Properties predicted by machine learning for materials that may not exist.

Calculations on a single Al ↔ Pt site swap in orthorhombic AlIrPtZn (Pmmm, orthorhombic) (charge: 0) with ML-DFT (r2SCAN) yield an energy required to interchange two atoms on nearby lattice sites of 1.81 eV.

With ML-r2SCAN+U, we obtain for trigonal BeO$_6$PuZn (P$\bar{3}$1c, trigonal) a hole effective mass of 3.7 m₀.